Values estimated by a neural network for known or invented materials (not calculations).

crystal, space group, method, bulk resistivity at room temperature [micro-ohm cm]
Hf3N2, R-3c, ML-DFT (r2SCAN), 41.0
Sc3V2N6, I4/mmm, ML-DFT (r2SCAN), 69
MgPt5P, P4/mmm, ML-DFT (r2SCAN), 15.3
ScGeSe, P4/nmm, ML-DFT (r2SCAN), 24.7
Cu2TiSn, Fm-3m, ML-DFT-PBEsol, 37.5
Rh4Pd5, I4/mmm, ML-DFT (r2SCAN), 11.6
CrBe3, Pm-3m, ML-DFT-PBEsol, 17.2
CaTiSi, P63/mmc, ML-DFT (r2SCAN), 80
CaY3Ni4N8, Fmm2, ML-DFT (r2SCAN), 86
Ca3U9Zn2Ge6, Fmmm, ML-DFT (r2SCAN), 170
Hf5B6, Cmmm, ML-DFT (r2SCAN), 18.6
Ni2SnAs, Pbcm, ML-PBEsol with spin–orbit coupling, 13.0